# Learned estimates of DFT results for real and hypothetical materials (not first-principles results)

When orthorhombic NaYTiO4 (Pbcm) is calculated with ML-HSE06 hybrid DFT (remark: without LO-TO splitting), the ω_max(Γ) is 877 cm-1.
We ran ML-r2SCAN meta-GGA on rhombohedral ordered Sr0.6Ca0.4Zn3Cu2 (R3m) and found that its ΔHf is -0.17 eV atom⁻¹.
We ran ML-r2SCAN meta-GGA on amorphous Si0.725N0.275:H (9 at.% H, 2.244 g/cm3) (remark: a learned potential made the glass) and found that its DC dielectric constant is 12.5.
When a neutral Va_P center in tetragonal BeHgGe2P4 (I-4) (under phosphorus-rich conditions) is calculated with ML-r2SCAN+rVV10, the defect formation energy is 1.78 eV.